Surrogate-model predictions

Q: What does surrogate HSE06 give for Si on O's site next to interstitial Cr in beta-Ga2O3 (C2/m)?
A: The complex binding energy (positive = bound) for (Si(O)-Crᵢ)⁺ from Si(O)⁰ + Crᵢ⁺ is 1.3 eV.

Task: estimate the ML-predicted HSE06 result for indium substituting for aluminum next to sodium in an interstitial position (In(Al)–Naᵢ) in θ-alumina (remark: shallow levels aren't counted).
Answer: ε(+/-) − E_v 5.83 eV

Q: What does ML-predicted r²SCAN give for the palladium–vacancy pair moving on the platinum sublattice in platinum?
A: The migration barrier is 1.38 eV.

Task: estimate the ML-HSE06 result for chlorine substituting for nitrogen next to zinc substituting for gallium (Cl(N)–Zn(Ga)) in gallium nitride.
Answer: complex binding energy (positive = bound) for Fermi energy at the valence band edge 1.21 eV

Task: estimate the ML-predicted r²SCAN result for As migration by the interstitial mechanism in C (Fd-3m) (diamond-cubic, charge 0).
Answer: migration barrier 3.77 eV

Q: What does estimated HSE06 give for the arsenic–vacancy pair moving on the oxygen sublattice in zircon-type hafnium silicate (q = +3)?
A: The migration barrier is 2.87 eV.

Q: What does ML-estimated HSE06 give for lutetium substituting for aluminum next to a vacancy on the nitrogen sublattice (Lu(Al)–V(N)) in aluminum nitride?
A: The complex binding energy (positive = bound) for (Lu(Al)-V(N))³⁺ from Lu(Al)⁰ + V(N)³⁺ is 0.88 eV.

Q: What does ML-predicted HSE06 give for antimony substituting for cadmium next to tungsten substituting for cadmium (Sb(Cd)–W(Cd)) in cadmium telluride?
A: The complex binding energy (positive = bound) for neutral defects is 0.16 eV.

Q: What does estimated HSE06 give for silicon substituting for calcium next to silicon substituting for calcium (Si(Ca)–Si(Ca)) in calcium fluoride (Fm-3m, no. 225) (remark: shallow levels aren't counted)?
A: The ε(2+/0) − E_v is 6.4 eV.

Task: estimate the ML-estimated r²SCAN result for the nickel–vacancy pair moving on the titanium sublattice in rock-salt titanium carbide.
Answer: migration barrier 4.67 eV

Q: What does ML-HSE06 give for phosphorus substituting for germanium next to chromium in an interstitial position (P(Ge)–Crᵢ) in hexagonal germanium dioxide?
A: The complex binding energy (positive = bound) for (P(Ge)-Crᵢ)³⁺ from P(Ge)⁺ + Crᵢ²⁺ is -1.23 eV.

Task: estimate the surrogate HSE06 result for arsenic substituting for oxygen next to barium substituting for gallium (As(O)–Ba(Ga)) in IGZO (P2/m, no. 10) (modeled as an ordered alloy).
Answer: complex binding energy (positive = bound) for (As(O)-Ba(Ga))⁻ from As(O)⁰ + Ba(Ga)⁻ 0.24 eV

Task: estimate the ML-predicted HSE06 result for the oxygen self-interstitial next to vanadium in an interstitial position in baddeleyite-type hafnium oxide (remark: shallow levels aren't counted).
Answer: ε(2-/3-) − E_v 5.32 eV

Q: What does ML-HSE06 give for Ca on Ga's site next to interstitial H in zinc-blende GaAs (F-43m)?
A: The complex binding energy (positive = bound) for (Ca(Ga)-Hᵢ)⁰ from Ca(Ga)⁻ + Hᵢ⁺ is 0.79 eV.

Task: estimate the ML-predicted HSE06 result for antimony substituting for indium next to copper in an interstitial position (Sb(In)–Cuᵢ) in indium phosphide.
Answer: complex binding energy (positive = bound) for (Sb(In)-Cuᵢ)⁰ from Sb(In)⁺ + Cuᵢ⁺ + 2 e⁻ 0.02 eV

Q: What does estimated HSE06 give for As on B's site next to F on N's site in h-BN (P63/mmc) (remark: shallow levels aren't counted)?
A: The ε(0/-) − E_v is 4.63 eV.

Task: estimate the ML-predicted HSE06 result for interstitial Cu next to interstitial K in alpha-quartz SiO2 (P3221).
Answer: complex binding energy (positive = bound) for (Cuᵢ-Kᵢ)³⁺ from Cuᵢ²⁺ + Kᵢ⁺ -1.35 eV

Q: What does surrogate r²SCAN give for the nitrogen–vacancy pair moving on the silicon sublattice in 3C-silicon carbide (q = -1)?
A: The migration barrier is 6.14 eV.

Task: estimate the ML-estimated HSE06 result for the silver–vacancy pair moving on the boron sublattice in zinc-blende boron arsenide (q = -1).
Answer: migration barrier 3.75 eV

Task: estimate the ML-HSE06 result for gallium substituting for nitrogen next to lithium substituting for silicon (Ga(N)–Li(Si)) in β-silicon nitride (remark: shallow levels aren't counted).
Answer: E_c − ε(-/2-) 2.01 eV

Task: estimate the ML-HSE06 result for substitutional phosphorus next to carbon in an interstitial position (P(Si)–Cᵢ) in silicon.
Answer: complex binding energy (positive = bound) for Fermi energy at mid-gap 0.42 eV

Task: estimate the estimated HSE06 result for carbon in an interstitial position next to iron in an interstitial position (Cᵢ–Feᵢ) in hexagonal lanthanum oxide.
Answer: complex binding energy (positive = bound) for Fermi energy at mid-gap -0.22 eV

Q: What does ML-HSE06 give for lithium substituting for tungsten next to magnesium substituting for tungsten (Li(W)–Mg(W)) in 2H-tungsten diselenide (P6₃/mmc, no. 194) (remark: shallow levels aren't counted)?
A: The ε(2-/3-) − E_v is 1.3 eV.

Task: estimate the ML-predicted HSE06 result for niobium substituting for gallium next to silicon substituting for antimony (Nb(Ga)–Si(Sb)) in gallium antimonide.
Answer: complex binding energy (positive = bound) for (Nb(Ga)-Si(Sb))⁻ from Nb(Ga)⁰ + Si(Sb)⁻ 0.01 eV

Q: What does ML-HSE06 give for beryllium substituting for hafnium next to indium substituting for zirconium (Be(Hf)–In(Zr)) in HZO (Pc, no. 7) (modeled as an ordered alloy)?
A: The complex binding energy (positive = bound) for (Be(Hf)-In(Zr))⁰ from Be(Hf)⁺ + In(Zr)⁻ is 1 eV.

Q: What does ML-HSE06 give for calcium substituting for zinc next to antimony substituting for zinc (Ca(Zn)–Sb(Zn)) in zinc oxide?
A: The complex binding energy (positive = bound) for (Ca(Zn)-Sb(Zn))²⁺ from Ca(Zn)⁰ + Sb(Zn)²⁺ is 0.09 eV.

Q: What does estimated HSE06 give for aluminum substituting for zinc next to lithium in an interstitial position (Al(Zn)–Liᵢ) in zinc-blende ZnS (F-43m, no. 216) (remark: shallow levels aren't counted)?
A: The ε(2+/0) − E_v is 2.62 eV.

Q: What does surrogate HSE06 give for gallium substituting for oxygen next to beryllium in an interstitial position (Ga(O)–Beᵢ) in cubic scandium oxide?
A: The complex binding energy (positive = bound) for (Ga(O)-Beᵢ)⁰ from Ga(O)²⁻ + Beᵢ²⁺ is 2.31 eV.

Q: What does ML-predicted r²SCAN give for Sbᵢ migration in magnesium oxide (q = +1)?
A: The migration barrier is 0.85 eV.

Task: estimate the surrogate HSE06 result for bromine substituting for oxygen next to tin substituting for zirconium (Br(O)–Sn(Zr)) in zircon-type ZrSiO₄.
Answer: complex binding energy (positive = bound) for (Br(O)-Sn(Zr))⁻ from Br(O)⁺ + Sn(Zr)²⁻ 1.37 eV

Q: What does ML-predicted HSE06 give for iron substituting for indium next to gallium substituting for oxygen (Fe(In)–Ga(O)) in c-indium oxide?
A: The complex binding energy (positive = bound) for (Fe(In)-Ga(O))⁵⁺ from Fe(In)⁰ + Ga(O)⁵⁺ is 1 eV.

Q: What does surrogate HSE06 give for fluorine substituting for oxygen next to nitrogen in an interstitial position (F(O)–Nᵢ) in rutile titanium dioxide?
A: The complex binding energy (positive = bound) for (F(O)-Nᵢ)⁻ from F(O)⁰ + Nᵢ⁻ is 0.25 eV.